Estimated by a model fitted to DFT

hexagonal La2O3, substitutional C on the O site adjacent to the C_La substitutional defect | ML-HSE06 (remark: shallow levels aren't counted) | transition level below conduction band (+1/-1) 2.01 eV
polar orthorhombic HfO2, W occupying one Hf site directly beside the B-on-Hf substitution | ML-estimated HSE06 (remark: shallow levels aren't counted) | transition level below conduction band (+1/0) 2.71 eV
wurtzite GaN, W_Ga-W_Ga complex | ML-estimated HSE06 (remark: shallow levels aren't counted) | transition level below conduction band (+4/+3) 2.21 eV
h-BN in P63/mmc, Be on B's site next to Cl on N's site | ML-predicted HSE06 (remark: shallow levels aren't counted) | energy of the +1/0 transition below the conduction band bottom 0.79 eV
Hf0.5Zr0.5O2 in hafnia's polar orthorhombic form, with Hf and Zr in alternate (001) planes, nearest-neighbor pair of a Mn atom at an interstitial site and a V_Hf vacancy | ML-predicted HSE06 (remark: shallow levels aren't counted) | -2/-3 thermodynamic level below the CBM 1.55 eV
zircon-type ZrSiO4, F on the O sublattice adjacent to one La atom in place of a host Si atom | surrogate HSE06 (remark: shallow levels aren't counted) | depth of the +1/0 level below the CBM 5.36 eV
monoclinic Ga2O3, complex of Re in place of one Ga atom and Ti substituting for Ga | estimated HSE06 (remark: shallow levels aren't counted) | ε(+4/+3) measured down from the conduction band edge 3.03 eV
α-quartz SiO2, Al substituting for Si next to a Sb atom occupying a Si site | surrogate HSE06 (remark: shallow levels aren't counted) | charge transition level (0/-2) below the conduction band minimum 2.07 eV
fluorite CaF2, 1NN complex of the Na-on-Ca substitution with substitutional Be on the Ca site | ML-estimated HSE06 (remark: shallow levels aren't counted) | energy of the -2/-3 transition below the conduction band bottom 0.29 eV
bixbyite In2O3, nearest-neighbor pair of interstitial Cr and Ca substituting for In | ML-estimated HSE06 (remark: shallow levels aren't counted) | +1/0 thermodynamic level below the CBM 0.05 eV
orthorhombic Si2N2O, Te on N's site next to a vacancy of Si | surrogate HSE06 (remark: shallow levels aren't counted) | -1/-2 level below the conduction band minimum 2.4 eV
diamond cubic Si in Fd-3m, V_Si-C_i complex | ML-predicted HSE06 (remark: shallow levels aren't counted) | charge transition level (0/-1) below the conduction band minimum 0.21 eV